## tetragonal Mg1 Pd1 Y1 Zr1 (P4mm)
ML-r2SCAN results
lowest plasma frequency ω$_{p}$: 3.0 eV